Estimated by a model fitted to DFT

Compound  Functional  Work of separation [J/m²]
Fm-3m ThN(111) on C2/m Hf2Te(001)  ML-predicted r2SCAN+rVV10  1.97
Fd-3m HfMo2 (100) on P-62m Pd2Si (10-10)  ML-predicted r2SCAN+rVV10  4.31